Calculated results with some random noise added

| Formula | Symmetry | System | Theory | Remark | Result |
|---|---|---|---|---|---|
| monoclinic ZrO2 | P21/c | Sc substituting for Zr paired with Ta substituting for Zr | approximate HSE06 | - | +1/0 charge-state transition energy above the VBM -0.13 eV |
| α-Al2O3 | - | V_Al vacancy beside Ga at an Al site | approximate HSE06 | Ga_Al–v_Al can rearrange into a lower defect | (-2/-3) level measured from the valence band maximum 1.81 eV |
| HfZrO4 | Pc | nearest-neighbour pair of the Ta_Hf substitutional defect and a vacant Hf site, an ordered alloy | approximate HSE06 | Ta_Hf–v_Hf(-4) may not be converged; Ta_Hf–v_Hf(-5) may not be converged | location of ε(-4/-5) above the valence band edge 5.1 eV |
| cubic Y2O3 | Ia-3 | nearest-neighbor pair of a H atom at an interstitial site and Ge substituting for Y | approximate HSE06 | - | energy of the 0/-2 transition above the valence band top 4.04 eV |
| CuAu-I ordered InGaAs2 | - | Be on the Ga sublattice adjacent to a vacancy left by a missing Ga atom, an ordered alloy | approximate HSE06 | Be_Ga–v_Ga(-1) can rearrange into a lower defect; Be_Ga–v_Ga can rearrange into a lower defect | -1/-2 level relative to the VBM 0.4 eV |
| wurtzite GaN | - | Ga monovacancy with Mg at a site normally held by Ga as its nearest neighbour | approximate HSE06 | Mg_Ga–v_Ga(+2) can rearrange into a lower defect; the host may rearrange around Mg_Ga–v_Ga(+2); the host may rearrange around Mg_Ga–v_Ga(+1); Mg_Ga–v_Ga can rearrange into a lower defect | transition level above valence band (+2/+1) 0.69 eV |
| zinc-blende SiC | - | B on C's site next to B on C's site | approximate HSE06 | at or just beyond a band edge in HSE06 | transition level above valence band (+4/+1) 0.21 eV |
| w-AlN | - | nearest-neighbour configuration of one C atom in place of a host N atom and Zn occupying one Al site | approximate HSE06 | - | ε(-1/-2) − E_V 3.46 eV |
| rutile SnO2 | - | nearest-neighbour configuration of Nb at a site normally held by Sn and the V_Sn defect | approximate HSE06 | the host may rearrange around Nb_Sn–v_Sn(0); Nb_Sn–v_Sn can rearrange into a lower defect | 0/-2 charge-state transition energy above the VBM 2.44 eV |
| α-quartz SiO2 | - | Ga on the Si sublattice directly beside Mg substituting for Si | approximate HSE06 | - | ε(0/-1) above the valence band maximum 2.45 eV |
| zinc-blende GaAs | - | zinc replacing a gallium atom beside silicon replacing an arsenic atom | approximate HSE06 | - | location of ε(0/-1) above the valence band edge 0.35 eV |
| β-Si3N4 | P63/m | nitrogen vacancy beside a germanium atom occupying a silicon site | approximate HSE06 | - | transition level above valence band (+3/+1) 0.04 eV |
| baddeleyite-type HfO2 | - | oxygen interstitial beside an oxygen atom at an interstitial site | approximate HSE06 | O_i–O_i(-4) may not be converged | transition level above valence band (-2/-4) 3.27 eV |
| 2H-MoS2 | P63/mmc | nearest-neighbor pair of W at a Mo site and a C atom occupying a S site | approximate HSE06 | - | transition level above valence band (0/-1) 1.11 eV |
| hexagonal La2O3 | - | Y substituting for La beside Si substituting for La | approximate HSE06 | Si_La–Y_La(-1) has rearranged away from the named sites; the host may rearrange around Si_La–Y_La(-1) | +1/-1 charge-state transition energy above the VBM 4.85 eV |
| bixbyite In2O3 | - | N_O-V_O pair | approximate HSE06 | the host may rearrange around N_O–v_O(+6); N_O–v_O(+6) may not be converged; the host may rearrange around N_O–v_O(+4) | thermodynamic +6/+4 level above the valence band 0.82 eV |
| sphalerite (ZnS) | - | vacant Zn site next to a vacancy on the Zn site | approximate HSE06 | v_Zn–v_Zn(0) can rearrange into a lower defect; v_Zn–v_Zn can rearrange into a lower defect | 0/-2 level, VBM-referenced 0.83 eV |
| germanium | - | nearest-neighbor pair of a missing germanium atom and boron replacing a germanium atom | approximate HSE06 | - | -1/-2 level, VBM-referenced 0.42 eV |
| zinc-blende GaSb | - | nearest-neighbor pair of a V_Sb vacancy and tellurium replacing an antimony atom | approximate HSE06 | the host may rearrange around Te_Sb–v_Sb(+2); Te_Sb–v_Sb(0) can rearrange into a lower defect; the host may rearrange around Te_Sb–v_Sb(0); Te_Sb–v_Sb can rearrange into a lower defect | thermodynamic charge transition level (+2/0) from the valence band -0.07 eV |
| wurtzite BeO | - | B_Be substitutional defect and the Li-on-Be substitution on neighbouring sites | approximate HSE06 | - | ε(+1/0) − E_V 0.18 eV |
| zinc-blende SiGe | - | extra, interstitial F atom, an ordered alloy | approximate HSE06 | F_i(+1) can rearrange into a lower defect; F_i can rearrange into a lower defect | transition level above valence band (+1/-1) 0.35 eV |
| rhombohedral LaAlO3 | R-3c | single Al vacancy next to N substituting for O | approximate HSE06 | - | transition level above valence band (-3/-4) 2.25 eV |
| cubic diamond (C) | - | C interstitial paired with Al on the C sublattice at nearest-neighbour distance | approximate HSE06 | - | location of ε(-1/-2) above the valence band edge 4.42 eV |
| silicon | - | C substituting for Si and one C atom in place of a host Si atom on neighbouring sites | approximate HSE06 | - | position of the -1/-2 level above the VBM 0.83 eV |